Properties predicted by machine learning for known or invented materials (not first-principles results):

formula & method & remark & W_sep [J/m2] \\
\hline
cubic LaAlO3(110)/ZrO2(101) (P4_2/mnm) & ML-r2SCAN+rVV10 & this method failed a lab check & 2.26 \\
trigonal TiTe2(0001)/trigonal MgBe2N2(0001) & ML-r2SCAN+rVV10 & this method failed a lab check & 0.40 \\
F-43m TiCoSb(100) on Pnma YAlO3(001) & ML-r2SCAN+rVV10 & this method failed a lab check & 1.73 \\
rhombohedral PdCoO2(01-12)/hexagonal Tc(0001) & ML-r2SCAN+rVV10 & this method failed a lab check & 3.19 \\
C2/c LaNbO4(010) on I4/mmm NbGa3(101) & ML-r2SCAN+rVV10 & this method failed a lab check & 1.14 \\
trigonal BaMg2Sb2(10-11)/TiSi2(111) (Fddd) & ML-r2SCAN+rVV10 & this method failed a lab check & 0.85 \\
orthorhombic NiGe(001)/cubic SrS(100) & ML-r2SCAN+rVV10 & this method failed a lab check & 0.76 \\
orthorhombic ScGe(111)/hexagonal Ti2AlN(0001) & ML-r2SCAN+rVV10 & this method failed a lab check & 3.61 \\